Estimated by a model fitted to DFT

{"formula": "wurtzite AlN", "sg": "P63mc", "case": "Ge_Al-Se_N pair", "xc": "ML-predicted HSE06", "binding energy evaluated at the valence band's top [eV]": -0.63}
{"formula": "bulk 2H-WS2", "case": "nearest-neighbour pair of a single Zr atom replacing W and the Na_W substitutional defect", "xc": "ML-predicted HSE06", "remark": "shallow levels aren't counted", "transition level above valence band (0/-1) [eV]": 0.13}
{"formula": "α-Ge", "case": "S on Ge's site next to interstitial Li", "xc": "ML-HSE06", "Fermi-level-dependent binding energy at mid-gap [eV]": 0.53}
{"formula": "m-HfO2", "case": "O replacing a Hf atom next to Zr at a Hf site", "xc": "ML-estimated HSE06", "equilibrium binding energy at mid-gap [eV]": 0.13}